Zn6Cr2Ge3N12 in P1 by ML-r²SCAN => electron effective mass 3 m_e